Estimates, from a fitted model

Columns: ML-estimated band gap [electron volts]; ML-estimated characteristic Debye temperature [kelvin]
PbCl0.16Br1.84 = 3.69 115
PtC2(SN)2 = 2.26 186
KAgSeF = 1.72 192
K2PdI6 = 1.11 110
CaPCuTe3 (Cmcm) = 1.01 188
Ca0.76Sn0.24S = 2.32 352
As2Eu0.2In2Nd0.8 = 0.08 230
CuCl0.1I0.9 = 2.90 167